- orthorhombic intermetallic TaRh6In5 (Cmmm), (010) facet: ML-RPBE RPBE-calculated sulfur adsorption energy ΔE_S* -0.68 eV
- cubic intermetallic GaZn3 (Pm-3m), (111) facet: ML-RPBE OH adsorption energy (RPBE) 0.20 eV
- orthorhombic ZnOsO4 (zinc osmium oxide) (Cmmm), (010) facet: ML-r2SCAN Ead of H using r²SCAN -0.89 eV
- orthorhombic intermetallic Fe2Co3Cu (Cmmm), (010) facet: ML-RPBE RPBE-calculated hydrogen adsorption energy ΔE_H* -0.40 eV
- cubic Ho3Sn3RhO12 (holmium tin rhodium oxide) (Ia-3), (111) facet: an ML model of the study of adsorption in HSE06+D4 (starting from r²SCAN's structures) adsorption energy of hydrogen from HSE06 with the D4 dispersion correction -1.66 eV
- orthorhombic Fe15NiSbTe2 (Pnma), (210) facet: ML-RPBE CO adsorption energy (RPBE) -1.31 eV
- HfMnCu6 (Fm-3m), (331) surface: ML-RPBE RPBE-calculated hydrogen adsorption energy ΔE_H* -0.50 eV
- Mg4SbAsN6 (I-4), (001) surface: ML-r2SCAN Ead of O using r²SCAN 0.85 eV
- BaGe(BO3)2 (R-3), (21-34) surface: an ML model of the study of adsorption in HSE06 (starting from r²SCAN's structures) Ead of H using HSE06 0.68 eV
- triclinic Hf2Mg10NiMo4O21 (P1), (111) facet: ML-r2SCAN Ead of H using r²SCAN -0.66 eV
- cubic stannous selenide (Fm-3m), (100) facet: an ML model of the study of adsorption in HSE06+D4 (starting from r²SCAN+rVV10's structures) adsorption energy of sulfur from HSE06 with the D4 dispersion correction 0.58 eV
- CrFeNi6 (P4/mmm), (115) surface: an ML model of the study of adsorption in HSE06 (starting from r²SCAN's structures) Ead of H using HSE06 -0.82 eV
- monoclinic NaMgFeCr2NbO8 (C2/m), (001) facet: an ML model of the study of adsorption in HSE06+D4 (starting from r²SCAN's structures) adsorption energy E_ads of OH calculated using HSE06 with the D4 dispersion correction -0.83 eV
- cubic intermetallic YRh4Ag (F-43m), (110) facet: ML-r2SCAN r2SCAN Ead(NH3) -1.14 eV
- cubic Sc3S4 (scandium sulfide) (I-43m), (310) facet: an ML model of the study of adsorption in HSE06 (starting from r²SCAN's structures) Ead of S using HSE06 -1.69 eV
- monoclinic TlGa6Cu2AgTe12 (Pc), (010) facet: ML-RPBE RPBE-calculated carbon adsorption energy ΔE_C* 4.50 eV
- trigonal ZnHfN2 (zinc hafnium nitride) (P3m1), (11-20) facet: ML-RPBE OH adsorption energy (RPBE) 0.08 eV
- tetragonal Mg11Se8S8 (P-4), (103) facet: ML-RPBE RPBE-calculated chlorine adsorption energy ΔE_Cl* -0.60 eV
- cubic intermetallic Al2Cr3WAu2 (Pm-3m), (211) facet: ML-RPBE CO adsorption energy (RPBE) -1.80 eV
- Mg17CdTi11 (Cm), (110) surface: ML-RPBE RPBE-calculated nitrogen adsorption energy ΔE_N* -1.92 eV
- tetragonal MnCdZn2Te4 (manganese cadmium zinc telluride) (I-42m), (001) facet: an ML model of the study of adsorption in HSE06 (starting from r²SCAN+rVV10's structures) energy of adsorption of CO from the Heyd–Scuseria–Ernzerhof (HSE06) functional -0.15 eV
- monoclinic Ni3RuB2 (nickel ruthenium boride) (C2/m), (001) facet: ML-RPBE RPBE-calculated nitrogen adsorption energy ΔE_N* -0.25 eV
- orthorhombic K3LaAs2 (potassium lanthanum arsenide) (Ibam), (010) facet: ML-RPBE RPBE-calculated hydrogen adsorption energy ΔE_H* 0.52 eV
- hexagonal BaInGe (barium indium germanide) (P63/mmc), (20-23) facet: ML-RPBE RPBE-calculated oxygen adsorption energy ΔE_O* -0.70 eV